1. bilayer of NiPS<sub>3</sub>: ML-r2SCAN+rVV10 (remark: this method failed a lab check) ideal work of separation 0.276 J/m^2
2. Ga2GeAs2 (Imm2): ML-r2SCAN+rVV10 effective mass of holes 0.295 mₑ